Q: What does ML-DFT-r2SCAN give for amorphous In56Sn23Si21 oxide (remark: a learned potential made the glass)?
A: The total dielectric constant (electronic + ionic) is 13.1.

Task: estimate the ML-DFT-r2SCAN result for a-Zr0.58Y0.42O1.79 (remark: a learned potential made the glass).
Answer: total dielectric constant (electronic + ionic) 21.9

Task: estimate the ML-DFT-r2SCAN result for amorphous Si32Te28Pb20Bi20 oxide (remark: a learned potential made the glass).
Answer: total dielectric constant (electronic + ionic) 15.8

Task: estimate the ML-DFT-r2SCAN result for a-Si0.49Al0.28Zr0.23O1.86 (remark: a learned potential made the glass).
Answer: total dielectric constant (electronic + ionic) 7.6

Q: What does ML-DFT-r2SCAN give for a-Al0.62Zn0.22B0.11Ba0.05O1.36 (remark: a learned potential made the glass)?
A: The total dielectric constant (electronic + ionic) is 8.9.

Task: estimate the ML-DFT-r2SCAN result for a-C-N-Si-B (35 at.% N, 16 at.% Si and 7 at.% B, balance C, ρ = 2.743 g/cm³) (remark: a learned potential made the glass).
Answer: total dielectric constant (electronic + ionic) 9.3

Task: estimate the ML-DFT-r2SCAN result for amorphous Ni78Hf13Ti9 oxide (remark: a learned potential made the glass).
Answer: total dielectric constant (electronic + ionic) 15.1

Task: estimate the ML-DFT-r2SCAN result for amorphous Ta51Si25Hf24 oxide (remark: a learned potential made the glass).
Answer: total dielectric constant (electronic + ionic) 12.7

Task: estimate the ML-DFT-r2SCAN result for a-Zr0.66Ta0.34O2.17 (remark: a learned potential made the glass).
Answer: total dielectric constant (electronic + ionic) 22.4

Q: What does ML-DFT-r2SCAN give for a-Te0.4Se0.35Ge0.25 (remark: a learned potential made the glass)?
A: The total dielectric constant (electronic + ionic) is 15.0.

Task: estimate the ML-DFT-r2SCAN result for a-Al0.67Ti0.13Si0.11B0.09O1.62 (remark: a learned potential made the glass).
Answer: total dielectric constant (electronic + ionic) 8.9

Task: estimate the ML-DFT-r2SCAN result for a-S0.76Ge0.12Ag0.12 (remark: a learned potential made the glass).
Answer: total dielectric constant (electronic + ionic) 9.4

Task: estimate the ML-DFT-r2SCAN result for amorphous hafnium silicon zirconium oxynitride (Hf0.81Si0.13Zr0.06O0.959N0.694) (remark: a learned potential made the glass).
Answer: total dielectric constant (electronic + ionic) 21.8

Task: estimate the ML-DFT-r2SCAN result for a-Nb0.72La0.28O2.22 (remark: a learned potential made the glass).
Answer: total dielectric constant (electronic + ionic) 22.8

Task: estimate the ML-DFT-r2SCAN result for amorphous hafnium zirconium aluminum oxynitride (Hf0.54Zr0.3Al0.16O1.396N0.349) (remark: a learned potential made the glass).
Answer: total dielectric constant (electronic + ionic) 21.4

Q: What does ML-DFT-r2SCAN give for a-In0.39Al0.29Ga0.26Sn0.06O1.53 (remark: a learned potential made the glass)?
A: The total dielectric constant (electronic + ionic) is 12.6.

Q: What does ML-DFT-r2SCAN give for amorphous W78Sc22 oxynitride with 47% N (remark: a learned potential made the glass)?
A: The total dielectric constant (electronic + ionic) is 18.6.

Q: What does ML-DFT-r2SCAN give for a-Hf0.79Ta0.16Al0.05O2.06 (remark: a learned potential made the glass)?
A: The total dielectric constant (electronic + ionic) is 18.8.

Task: estimate the ML-DFT-r2SCAN result for amorphous Fe88Ti7La5 oxide (remark: a learned potential made the glass).
Answer: total dielectric constant (electronic + ionic) 17.2

Task: estimate the ML-DFT-r2SCAN result for a-Hf0.94Te0.06Ox (remark: a learned potential made the glass).
Answer: total dielectric constant (electronic + ionic) 19.1

Q: What does ML-DFT-r2SCAN give for amorphous Ca53Ir39Nb8 oxide (remark: a learned potential made the glass)?
A: The total dielectric constant (electronic + ionic) is 14.6.

Q: What does ML-DFT-r2SCAN give for amorphous silicon boron lanthanum oxynitride (Si0.52B0.24La0.24O1.485N0.184) (remark: a learned potential made the glass)?
A: The total dielectric constant (electronic + ionic) is 8.9.

Q: What does ML-DFT-r2SCAN give for amorphous Ag0.78As0.22 alloy (remark: a learned potential made the glass)?
A: The total dielectric constant (electronic + ionic) is 20.5.

Task: estimate the ML-DFT-r2SCAN result for a-Te0.68Si0.17In0.15 (remark: a learned potential made the glass).
Answer: total dielectric constant (electronic + ionic) 16.6

Q: What does ML-DFT-r2SCAN give for a-Sn0.81Si0.19Ox (remark: a learned potential made the glass)?
A: The total dielectric constant (electronic + ionic) is 12.6.

Q: What does ML-DFT-r2SCAN give for amorphous Ge30Te44S26 (remark: a learned potential made the glass)?
A: The total dielectric constant (electronic + ionic) is 16.6.

Task: estimate the ML-DFT-r2SCAN result for amorphous Hf61Ti36Lu3 oxide (remark: a learned potential made the glass).
Answer: total dielectric constant (electronic + ionic) 22.0

Q: What does ML-DFT-r2SCAN give for amorphous Ti66Y34 oxynitride with 12% N (remark: a learned potential made the glass)?
A: The total dielectric constant (electronic + ionic) is 26.9.

Q: What does ML-DFT-r2SCAN give for a-Se0.66Ge0.24Sn0.1 (remark: a learned potential made the glass)?
A: The total dielectric constant (electronic + ionic) is 10.5.

Task: estimate the ML-DFT-r2SCAN result for a-Al0.55Sn0.25Ta0.2O1.82 (remark: a learned potential made the glass).
Answer: total dielectric constant (electronic + ionic) 12.1

Q: What does ML-DFT-r2SCAN give for amorphous Te27Ge13Se60 (remark: a learned potential made the glass)?
A: The total dielectric constant (electronic + ionic) is 14.0.

Q: What does ML-DFT-r2SCAN give for amorphous hafnium lanthanum oxynitride (Hf0.68La0.32O0.666N0.782) (remark: a learned potential made the glass)?
A: The total dielectric constant (electronic + ionic) is 25.2.